Estimates, from a fitted model

Columns: ML-estimated formation enthalpy [eV atom⁻¹]; ML-estimated room-temperature thermal conductivity [W/(m K)]; ML-estimated volume per atom V₀ [Å³]
BiNa2K3Te4 -0.9 0.52 36.2
Ni3Ce4C3S15 -1.1 1.5 19.84
YRu2 -0.26 14 17.71
LaCl3O12 -0.70 2.1 13.71
Sc2Hf -0.10 14 23.9
Ag4V 0.12 21 16.68
InBMgO4 -2.6 7.2 10.45
Mg3Y -0.14 41 24.5
Fe4Be9Sr2P10 -0.67 5.3 14.23
CoFO -1.6 10 10.49
Sr0.3Ba0.7AsBiO5 -2.0 1.3 15.92
GdCsF4 -3.9 2.0 18.55
PrP6 -0.58 3.3 20.8
Nb0.07W0.93Sn2 0.06 9 20.5
VH3 -0.06 26 6.05
YSi3 -0.43 19 17.66
AuGe2 0.01 18 19.24
Hf4Nd5SbO18 -3.6 1.8 13.58
P3Ni7 -0.53 14 11.11
Bi3Te2ClO2 -0.8 0.74 24.2
Pt25Sb9 -0.34 3.1 16.55
K2NaLaCl6 -2.4 0.9 30.0
cubic HBrO3 (P213, #198) -0.25 1.4 12.96
Na2S3 -0.8 1.7 22.4
SrGa2S4 -1.4 2.1 23.6
Y2Sb3C2O8 -2.0 2.8 16.11
PdV -0.20 36 14.08
indium(III) chloride -1.4 1.7 26.5
P42/n La10Se19 -2.0 1.3 26.0
RbSeNO3F4 -1.2 0.68 15.57
tetragonal Ba2C2Ru (I4/mmm, #139) -0.17 2.2 23.7
BiSn3 -0.06 16 28.7